Surrogate-model predictions

According to surrogate r2SCAN+rVV10, BaO$_{2}$ (001) (I4/mmm)/PbTiO$_{3}$ (210) (P4mm) has a work of separation of 1.04 J/m².